Estimated by a model fitted to DFT

{"formula": "P-3m1 ZrS2(0001) on P-6c2 BaTiSi3O9(0001)", "xc": "ML-r2SCAN+rVV10", "work of separation W_sep [J/m²]": 0.59}
{"formula": "P4/nmm SrTiN2(001) on P-3m1 AgScSe2(10-14)", "xc": "ML-r2SCAN+rVV10", "work of separation W_sep [J/m²]": 0.99}
{"formula": "I4₁/amd ScPO₄(110) grown on I4₁/amd ZrSiO₄(110)", "xc": "ML-r2SCAN+rVV10", "work of separation W_sep [J/m²]": 1.38}
{"formula": "Pm3̄m NbIr₃(100) grown on Pm3̄m MgAu(110)", "xc": "ML-r2SCAN+rVV10", "work of separation W_sep [J/m²]": 3.4}
{"formula": "Pm3̄m Ca₃SnO(110) grown on P2/c ZnWO₄(010)", "xc": "ML-r2SCAN+rVV10", "work of separation W_sep [J/m²]": 1}
{"formula": "Fm3̄m Al(111) grown on P6₂22 NbGe₂(0001)", "xc": "ML-r2SCAN+rVV10", "work of separation W_sep [J/m²]": 2.87}
{"formula": "Pm3̄m ScPt(110) grown on I4/mmm WSi₂(110)", "xc": "ML-r2SCAN+rVV10", "work of separation W_sep [J/m²]": 3.18}
{"formula": "Ca(001) on LaAlO3(10−10) (rhombohedral perovskite structure)", "xc": "ML-r2SCAN+rVV10", "remark": "this method failed a lab check: a work of adhesion's change between two substrates", "work of separation W_sep [J/m²]": 1.13}
{"formula": "P4/nmm ThOTe(001) on I4/mcm Ba3TiS5(001)", "xc": "ML-r2SCAN+rVV10", "work of separation W_sep [J/m²]": 0.59}
{"formula": "C2/c GdNbO₄(010) grown on I4/mmm Bi₂O₂Te(101)", "xc": "ML-r2SCAN+rVV10", "work of separation W_sep [J/m²]": 0.38}
{"formula": "P4₁2₁2 SiO₂(101) grown on Fd3̄m C(111)", "xc": "ML-r2SCAN+rVV10", "work of separation W_sep [J/m²]": 2.45}
{"formula": "Pm3̄m LuMg(100) grown on P4̄m2 InGaP₂(001) [zincblende (100)]", "xc": "ML-r2SCAN+rVV10", "remark": "this method failed a lab check: work of separation", "work of separation W_sep [J/m²]": 3.04}
{"formula": "R-3c Fe2O3(01-12) on Fd-3m C(110)", "xc": "ML-r2SCAN+rVV10", "work of separation W_sep [J/m²]": 1.91}
{"formula": "P6/mmm YSi₂(112̄0) grown on Fm3̄m Au(110)", "xc": "ML-r2SCAN+rVV10", "work of separation W_sep [J/m²]": 2.52}
{"formula": "Pm3̄n Nb₃Ge(110) grown on P6̄m2 MoP(101̄1)", "xc": "ML-r2SCAN+rVV10", "work of separation W_sep [J/m²]": 4.19}
{"formula": "Cmcm NiB(110) on P4/nmm CaHCl(001)", "xc": "ML-r2SCAN+rVV10", "remark": "this method failed a lab check: work of separation", "work of separation W_sep [J/m²]": 0.61}
{"formula": "P6₃/mmc Ti(101̄0) grown on I4/mmm Ca₄As₂O(103)", "xc": "ML-r2SCAN+rVV10", "remark": "this method failed a lab check: work of separation", "work of separation W_sep [J/m²]": 2.13}
{"formula": "P42/mnm MoO2(001) on P6/mmm LaZn5(11-21)", "xc": "ML-r2SCAN+rVV10", "work of separation W_sep [J/m²]": 1.97}
{"formula": "Fm3̄m Ca(110) grown on Ia3̄ Pr₂O₃(110)", "xc": "ML-r2SCAN+rVV10", "remark": "this method failed a lab check: work of separation", "work of separation W_sep [J/m²]": 1.42}
{"formula": "Pm3̄m NbO(100) grown on I4/mmm Ca₄Sb₂O(001)", "xc": "ML-r2SCAN+rVV10", "remark": "this method failed a lab check: work of separation", "work of separation W_sep [J/m²]": 1.15}
{"formula": "P4/nmm ZrS(001) grown on I4₁/a CaWO₄(001)", "xc": "ML-r2SCAN+rVV10", "remark": "this method failed a lab check: work of separation", "work of separation W_sep [J/m²]": 1.22}
{"formula": "Al₂O₃(011̄2) (corundum type) covered by Ag(111)", "xc": "ML-r2SCAN+rVV10", "remark": "this method failed a lab check: a work of adhesion's change between two substrates", "work of separation W_sep [J/m²]": 0.82}
{"formula": "Im-3m Fe(110) on R-3m KErTe2(10-14)", "xc": "ML-r2SCAN+rVV10", "remark": "this method failed a lab check: work of separation", "work of separation W_sep [J/m²]": 1.46}
{"formula": "In₂O₃(011̄2) (corundum type) covered by Be(0001)", "xc": "ML-r2SCAN+rVV10", "remark": "this method failed a lab check: a work of adhesion's change between two substrates", "work of separation W_sep [J/m²]": 2.02}
{"formula": "I4/mmm SrGa₄(112) grown on Fm3̄m Ir(110)", "xc": "ML-r2SCAN+rVV10", "work of separation W_sep [J/m²]": 3.76}
{"formula": "Pm-3m LaZn(111) on P312 SrGeTeO6(0001)", "xc": "ML-r2SCAN+rVV10", "remark": "this method failed a lab check: work of separation", "work of separation W_sep [J/m²]": 1.58}
{"formula": "Fm3̄m PbTe(110) grown on F4̄3m ScAuSn(110)", "xc": "ML-r2SCAN+rVV10", "work of separation W_sep [J/m²]": 1.64}
{"formula": "P2₁2₁2₁ Ag₂SiO₃(010) grown on Pm3̄m SrTiO₃(110)", "xc": "ML-r2SCAN+rVV10", "work of separation W_sep [J/m²]": 1.04}
{"formula": "P4/mmm MnGa(001) on I41/amd YSi2(101)", "xc": "ML-r2SCAN+rVV10", "work of separation W_sep [J/m²]": 3.17}
{"formula": "P4/nmm CuMnAs(001) grown on Pm3̄n Nb₃Pt(110)", "xc": "ML-r2SCAN+rVV10", "work of separation W_sep [J/m²]": 3.98}
{"formula": "Im3̄m Ta(100) grown on Ia3̄ Mg₃P₂(100)", "xc": "ML-r2SCAN+rVV10", "remark": "this method failed a lab check: work of separation", "work of separation W_sep [J/m²]": 2.61}
{"formula": "P4₂/mnm TaO₂(110) grown on Cmce Bi₂TeO₆(110)", "xc": "ML-r2SCAN+rVV10", "remark": "this method failed a lab check: work of separation", "work of separation W_sep [J/m²]": 2.64}